Estimated by a model fitted to DFT

Formula  System  Functional  Remark  Charge-state transition level (+3/+2) under the CBM [eV]
gallium(III) arsenide (GaAs)  Si–Sb complex (Si_Ga–Sb_Ga)  surrogate HSE06  shallow levels aren't counted  0.19